Estimated by a model fitted to DFT

[estimated r2SCAN+rVV10] TmMg (110) on top of K (110): ideal work of separation (W_sep) = 0.7 J/m^2
[estimated r2SCAN+rVV10] SrTiO3 (100) on top of ScF3 (110): ideal work of separation (W_sep) = 1.05 J/m^2
[estimated r2SCAN+rVV10] Gd2BiO2 (001) on top of ZrW2 (111): ideal work of separation (W_sep) = 3.35 J/m^2
[estimated r2SCAN+rVV10] V3B2 (201) on top of Hf3Al3C5 (0001): ideal work of separation (W_sep) = 3.33 J/m^2
[estimated r2SCAN+rVV10] HfC (100) on top of Si2N2O (010) (remark: this method failed a lab check: work of separation): ideal work of separation (W_sep) = 2.78 J/m^2
[estimated r2SCAN+rVV10] Ga (111) on top of Ni3N (10-11): ideal work of separation (W_sep) = 4.14 J/m^2
[estimated r2SCAN+rVV10] Im-3m Nb(110) on P-3m1 Sb2Te(0001): ideal work of separation (W_sep) = 2.41 J/m^2
[estimated r2SCAN+rVV10] Ir4Si5 (001) on top of SrMg2Bi2 (10-11) (remark: this method failed a lab check: work of separation): ideal work of separation (W_sep) = 1.25 J/m^2